Estimated by a model fitted to DFT

ML-estimated r2SCAN gives W hopping via vacancies in GaSb (F-43m) (zinc-blende, on Ga's site, paired with a vacancy of Ga, charge 0) a long-range migration barrier of 1.89 eV. ML-predicted r2SCAN predicts that the -2 state of Mo_Cd bound to a nearest-neighbour Cd vacancy in CdTe (F-43m) (zinc-blende) has a migration barrier of 1.38 eV.